glassy Te–Ba–O (30.6 at.% Te, 4.2 at.% Ba and 65.3 at.% O) / ML-r2SCAN+rVV10 (remark: a learned potential made the glass) / density: 5.54 g/cm³
glassy GeTeSe (atomic ratio Ge:Te:Se = 5:87:8) / ML-r2SCAN+rVV10 (remark: a learned potential made the glass) / density: 5.59 g/cm³
glassy In–Al–Pb–Ga–O (13.9 at.% In, 11.4 at.% Al, 11 at.% Pb, 5.9 at.% Ga and 57.8 at.% O) / ML-r2SCAN+rVV10 (remark: a learned potential made the glass) / density: 6.20 g/cm³
glassy Al–B–O–N (29.1 at.% Al, 13.7 at.% B, 43.5 at.% O and 13.7 at.% N) / ML-r2SCAN+rVV10 (remark: a learned potential made the glass) / density: 2.81 g/cm³
amorphous Ta47Si26Nb15Al12 oxide / ML-r2SCAN+rVV10 (remark: a learned potential made the glass) / density: 5.20 g/cm³
glassy Hf–Nb–Ta–O (10.8 at.% Hf, 10.2 at.% Nb, 9 at.% Ta and 69.9 at.% O) / ML-r2SCAN+rVV10 (remark: a learned potential made the glass) / density: 6.89 g/cm³
glassy B–Zn–Si–Al–O (18.8 at.% B, 8.4 at.% Zn, 8.4 at.% Si, 4.4 at.% Al and 60 at.% O) / ML-r2SCAN+rVV10 (remark: a learned potential made the glass) / density: 2.73 g/cm³
glassy Zr–Sn–Ge–O (12 at.% Zr, 11.3 at.% Sn, 10 at.% Ge and 66.7 at.% O) / ML-r2SCAN+rVV10 (remark: a learned potential made the glass) / density: 5.47 g/cm³